Neither calculated nor measured, every value below is a machine-learned model's estimate of what the named method would find. Some random noise has been added.

Checked the ML-r2SCAN meta-GGA minimum segregation energy (interface minus semiconductor interior, at the most favourable site) for substitutional nitrogen at the interface of SiGe (110) with an overlayer of Pt (remark: an idealized interface) and got -1.5 eV.
ML-r2SCAN meta-GGA interface segregation energy for the Sb/Si (111) heterointerface hosting interstitial copper (remark: an idealized interface): about -1.3 eV.
If you need the interface segregation energy for substitutional nitrogen at the interface between Ca5Ge3 and Si (110) (remark: an idealized interface), ML-r2SCAN meta-GGA gives -3.1 eV.
For a system consisting of aluminum at a site normally held by Si at the plane of contact between Pt3In (relaxed from COD 9009698) and Si (001) (remark: an idealized interface), the ML-r2SCAN meta-GGA interface segregation energy is -1.7 eV.
Within ML-r2SCAN meta-GGA, the interface segregation energy (referenced to the dopant inside the semiconductor, negative if the best interface site attracts it) for tin on a host lattice site at the plane of contact between Zr3Si2 and Ge (111) (remark: an idealized interface) comes to about -0.50 eV.
What does ML-r2SCAN meta-GGA give for the interfacial segregation energy (energy at the preferred interface site, taking the semiconductor interior as zero) of one oxygen atom in an interstitial position sitting between the Al (fcc) film and the Ge (111) surface (remark: an idealized interface)? -2.6 eV.
Going by ML-r2SCAN meta-GGA, the interfacial segregation energy for vanadium at an interstitial site at an interface site in the TiSi2/Ge (110) stack (remark: an idealized interface) should be -2.6 eV.
Note on nitrogen at an interstitial site at the interface between TaPt2 (relaxed from COD 1523693) and Si (001) (remark: an idealized interface): interface segregation energy (referenced to the dopant inside the semiconductor, negative if the best interface site attracts it) with ML-r2SCAN meta-GGA is -2.2 eV.
Evaluating the best-site segregation energy (interface minus semiconductor interior) for interstitial carbon sitting between the La5Si3 film and the Si (001) surface (remark: an idealized interface) with ML-r2SCAN meta-GGA gives about -2.61 eV.
For V3Si on Ge (110) with one selenium atom in place of a host Ge atom at the interface (remark: an idealized interface), the interface segregation energy (lowest-energy interface site minus semiconductor bulk site) expected from ML-r2SCAN meta-GGA is -2.7 eV.
For boron on the Ge sublattice at the Ge (001) face beneath a layer of a-Lu0.8Nb0.2O1.7 (remark: an idealized interface; a learned potential made the glass), the ML-r2SCAN meta-GGA energy of segregation (dopant at the optimal interface site minus dopant in the semiconductor) is about -1.49 eV.
Here the interface segregation energy (referenced to the dopant inside the semiconductor, negative if the best interface site attracts it) for the Ti_i defect at the boundary between Si (110) and a film of TaGe2 (remark: an idealized interface) is given by ML-r2SCAN meta-GGA as -1.9 eV.
The short answer is that the ML-r2SCAN meta-GGA interfacial segregation energy (energy at the preferred interface site, taking the semiconductor interior as zero) for a substitutional tin atom placed at the Ni3Si (Cu3Au type)-on-Ge (001) interface (remark: an idealized interface) is -0.8 eV.
